Surrogate-model predictions

- film of tetragonal NbAs (101) on fcc Cu (111): estimated r2SCAN+rVV10 work of separation W_sep 2.62 J/m²
- P-3m1 SrZn2As2(0001) on R-3m Bi2Te2S(0001): estimated r2SCAN+rVV10 work of separation W_sep 0.51 J/m²
- film of tetragonal CdSnP2 (101) on zircon-type HfSiO4 (100): estimated r2SCAN+rVV10 work of separation W_sep 0.66 J/m²
- Pnma CoB(001) on I-42d MgGeP2(100): estimated r2SCAN+rVV10 (remark: this method failed a lab check: work of separation) work of separation W_sep 2.88 J/m²
- film of L12 HfIr3 (111) on tetragonal MnIr (112): estimated r2SCAN+rVV10 work of separation W_sep 4.57 J/m²
- Pnma K2SO4(100) on R-3m Al4C3(0001): estimated r2SCAN+rVV10 work of separation W_sep 0.43 J/m²
- I4/mmm Pt2Si(101) on P63/mmc Ru(0001): estimated r2SCAN+rVV10 work of separation W_sep 3.49 J/m²
- film of cubic NbC (100) on tetragonal CaO2 (001): estimated r2SCAN+rVV10 (remark: this method failed a lab check: work of separation) work of separation W_sep 1.55 J/m²